Surrogate-model predictions

estimated r2SCAN+rVV10 run on F-43m AlP(100) on Pnma Ca2GeO4(010) finished: work of separation = 1.76 J/m²
estimated r2SCAN+rVV10 run on AgGaTe2(101) (I-42d) on top of BaF2(111) (Fm-3m) finished: work of separation = 0.35 J/m²
estimated r2SCAN+rVV10 run on Ru7B3(10-10) (P6_3mc) on top of CaHBr(001) (P4/nmm) (remark: this method failed a lab check: work of separation) finished: work of separation = 0.49 J/m²
estimated r2SCAN+rVV10 run on Te(10-10) (P3_121) on top of PrOBr(001) (P4/nmm) finished: work of separation = 0.22 J/m²
estimated r2SCAN+rVV10 run on HfB2(0001) (P6/mmm) on top of CoGe(001) (C2/m) finished: work of separation = 4.62 J/m²
estimated r2SCAN+rVV10 run on LuMg(110) (Pm-3m) on top of Ni3Se2(01-12) (R32) finished: work of separation = 2.75 J/m²
estimated r2SCAN+rVV10 run on TiAl(101) on TaSi2(10−11) (C40 structure) (remark: this method has passed no lab check, and failed one on pairs that react) finished: work of separation = 3.38 J/m²
estimated r2SCAN+rVV10 run on YB2(10-11) (P6/mmm) on top of NbAu2(10-11) (P6/mmm) finished: work of separation = 2.68 J/m²
estimated r2SCAN+rVV10 run on Pm-3m NdB6(111) on I4/mcm Nb5Ge3(101) finished: work of separation = 2.85 J/m²
estimated r2SCAN+rVV10 run on Ni3P(100) (I-4) on top of LiC(101) (Immm) (remark: this method failed a lab check: work of separation) finished: work of separation = 1.15 J/m²
estimated r2SCAN+rVV10 run on Nb2Se(001) (C2/m) on top of Rh(100) (Fm-3m) finished: work of separation = 2.82 J/m²
estimated r2SCAN+rVV10 run on TbMg(110) (Pm-3m) on top of Lu(10-10) (P6_3/mmc) finished: work of separation = 2.05 J/m²
estimated r2SCAN+rVV10 run on Pd4S(100) (P-42_1c) on top of Co(0001) (P6_3/mmc) finished: work of separation = 3.26 J/m²
estimated r2SCAN+rVV10 run on Cr(110)–Ti-terminated Ti2GaC(0001) interface (remark: this method has passed no lab check, and failed one on pairs that react) finished: work of separation = 4.42 J/m²
estimated r2SCAN+rVV10 run on CoGa(110) (Pm-3m) on top of FeAs2(010) (Pnnm) (remark: this method failed a lab check: work of separation) finished: work of separation = 1.92 J/m²
estimated r2SCAN+rVV10 run on Cu3Ge(100) (Pmmn) on top of W(110) (Im-3m) finished: work of separation = 3.88 J/m²
estimated r2SCAN+rVV10 run on TaB2(10-12) (P6/mmm) on top of MgSe2(110) (Pa-3) (remark: this method failed a lab check: work of separation) finished: work of separation = 2.97 J/m²
estimated r2SCAN+rVV10 run on BaS3(001) (P-42_1m) on top of InSb(100) (F-43m) finished: work of separation = 0.57 J/m²
estimated r2SCAN+rVV10 run on TaN(100) (Fm-3m) on top of Ba3V2O8(01-12) (R-3m) (remark: this method failed a lab check: work of separation) finished: work of separation = 1.16 J/m²
estimated r2SCAN+rVV10 run on ZrSi2(010) (Cmcm) on top of FePt(001) (P4/mmm) finished: work of separation = 5.12 J/m²
estimated r2SCAN+rVV10 run on CoSn(10-10) (P6/mmm) on top of Cu6Sn5(110) (C2/c) finished: work of separation = 2.76 J/m²
estimated r2SCAN+rVV10 run on ScSe(100) (Fm-3m) on top of TaN(100) (Fm-3m) finished: work of separation = 1.31 J/m²
estimated r2SCAN+rVV10 run on Ir(111) (Fm-3m) on top of MoO2(100) (P4_2/mnm) finished: work of separation = 2.23 J/m²
estimated r2SCAN+rVV10 run on Ti3InN(111) (Pm-3m) on top of La2O2Se(0001) (P-3m1) (remark: this method failed a lab check: work of separation) finished: work of separation = 1.72 J/m²
estimated r2SCAN+rVV10 run on Ir4Si5(001) (P2_1/m) on top of Tl(0001) (P6_3/mmc) finished: work of separation = 1.68 J/m²
estimated r2SCAN+rVV10 run on Pm-3m K3OI(100) on Pca21 HfO2(100) finished: work of separation = 2 J/m²
estimated r2SCAN+rVV10 run on BiOF(001) (P4/nmm) on top of Sr3Ti2O7(001) (I4/mmm) finished: work of separation = 1 J/m²
estimated r2SCAN+rVV10 run on ScGe2(021) (Cmcm) on top of PbTiO3(100) (P4mm) (remark: this method failed a lab check: work of separation) finished: work of separation = 1.37 J/m²
estimated r2SCAN+rVV10 run on Pt(110) (Fm-3m) on top of RuO2(100) (P4_2/mnm) finished: work of separation = 2.16 J/m²
estimated r2SCAN+rVV10 run on NdMg2(100) (Fd-3m) on top of Ba2Nb5O9(001) (P4/mmm) finished: work of separation = 2.03 J/m²
estimated r2SCAN+rVV10 run on Im-3m W(110) on I-42d ZnSiAs2(110) (remark: this method failed a lab check: work of separation) finished: work of separation = 2.97 J/m²
estimated r2SCAN+rVV10 run on YGe3(010) (Cmcm) on top of ZrGe(110) (Pnma) finished: work of separation = 2.37 J/m²